Estimates, from a fitted model

The ML-estimated thermal conductivity κ of TlLiS is on the order of 0.0084 W/(cm K).